Approximate values: calculated results with some random noise added.

Within approximate HSE06, the association energy (> 0 is attractive) for (Si_C–Sn_C)× formed from Si_C× + Sn_C× for a Si_C-Sn_C pair in cubic diamond (C) comes to -3.56 eV.
The approximate PBE0 value of the association energy (> 0 is attractive) for (Cl_O–Y_Al)•• formed from Cl_O• + Y_Al• for Cl on O's site next to Y on Al's site in alpha-Al2O3 (R-3c) is 0.30 eV.
The approximate r²SCAN data give the association energy (> 0 is attractive) for (F_O–Li_Be)• formed from F_O• + Li_Be× for a F_O-Li_Be pair in wurtzite BeO as about 0.4 eV.
The approximate r²SCAN association energy (> 0 is attractive) for (P_Si–V_Si)• formed from P_Si• + V_Si× for P on Si's site next to a vacancy of Si in zinc-blende SiGe (F-43m, an ordered alloy) (remark: P_Si–v_Si(+1) can rearrange into a lower defect; P_Si–v_Si can rearrange into a lower defect; P_Si(+1) can rearrange into a lower defect) is about 0.31 eV.
Approximate PBE0 puts the association energy (> 0 is attractive) for (As_Si–C_O)•• formed from As_Si• + C_O• for an As_Si-C_O pair in α-quartz SiO₂ (remark: As_Si–C_O can rearrange into a lower defect; the host may rearrange around As_Si–C_O(+2)) at about 0.90 eV.
This section concerns a Si_Hf-W_Hf pair in ordered Hf₀.₅Zr₀.₅O₂ (Pc, #7, an ordered alloy) (remark: some electrons of Si_Hf–W_Hf(-3) may be the host's own; some electrons of Si_Hf(-2) may be the host's own), whose association energy (> 0 is attractive) for (Si_Hf–W_Hf)′′′ formed from Si_Hf′′ + W_Hf′ in approximate PBE0 is about 0.28 eV.
Note on Mg on Al's site next to N on O's site in rhombohedral LaAlO3 (R-3c): association energy (> 0 is attractive) for (Mg_Al–N_O)••• formed from Mg_Al′ + N_O•••• with approximate r²SCAN is about 1.0 eV.
